Surrogate-model predictions

surrogate HSE06 gives Fe on Zn's site next to W on Zn's site in zinc-blende ZnS in F-43m a binding energy for Fe_Zn(0) + W_Zn(+1) → Fe_Zn–W_Zn(+1) of 0.21 eV.
estimated HSE06 predicts that the C_In-F_P complex in zinc-blende InP has a fixed-charge binding energy for C_In(+1) + F_P(0) → C_In–F_P(+1) of 1.71 eV.
surrogate r2SCAN gives interstitially diffusing Ta in charge state 0 in monoclinic ZrO2 a migration energy of 2.62 eV.
ML-estimated HSE06 gives a complex of B at an Al site and substitutional In on the Al sublattice in 2H-AlN (remark: shallow levels aren't counted) a +1/0 transition level relative to the CBM (downward) of 4.96 eV.
estimated HSE06 gives an empty In lattice site adjacent to the Te_O substitutional defect in crystalline InGaZnO4, with Ga and Zn ordered in rows (remark: shallow levels aren't counted) a CBM-referenced depth of ε(+3/+1) of 1.85 eV.
ML-estimated HSE06 gives As on the Si site paired with a Pd atom occupying a Si site in diamond cubic Si in Fd-3m (remark: shallow levels aren't counted) a +1/0 charge-state transition energy above the VBM of 0.55 eV.
ML-predicted HSE06 gives N on As's site next to interstitial As in zinc-blende BAs a pair binding energy at total charge +1 of 1.37 eV.
ML-HSE06 gives substitutional O on the C sublattice next to interstitial Ni in 4H-SiC a pair binding energy at total charge +2 of 0.56 eV.
ML-estimated HSE06 gives Ge migration by the vacancy mechanism in CaF2 in Fm-3m (fluorite-type, on Ca's site, paired with a vacancy of Ca, charge 0) a hopping barrier for long-range diffusion of 1.96 eV.
estimated HSE06 predicts that the nearest-neighbour pair of B on the Cu sublattice and Sn on the Cu sublattice in Cu2O in Pn-3m (remark: shallow levels aren't counted) has a transition level above valence band (+3/+2) of 0.07 eV.
ML-estimated HSE06 gives the Si_Ga substitutional defect as a nearest neighbour of the N monovacancy in alpha-GaN a fixed-charge binding energy for Si_Ga(+1) + v_N(+3) → Si_Ga–v_N(+4) of -1.58 eV.
ML-estimated HSE06 predicts that the Mg_Ga-F_i complex in 3C-GaP has a neutral binding energy of 1.45 eV.